Estimated by a model fitted to DFT

ML-HSE06 predicts that Na at a Hf site next to a F atom at an interstitial site in monoclinic HfO2 (remark: shallow levels aren't counted) has a ε(-1/-2) − E_V of 1.26 eV. surrogate HSE06 predicts that a single F interstitial as a nearest neighbour of one Ag atom in place of a host Si atom in silicon (remark: shallow levels aren't counted) has a 0/-1 level relative to the VBM of 0.84 eV.